# Estimates from a network trained on simulations for real and hypothetical materials (not first-principles results)

Calculations on Cu9TbNa3BS9 (space group No. 122) with ML-r²SCAN+rVV10 and r²SCAN yield a largest shear thickness coupling k2 of 3 %.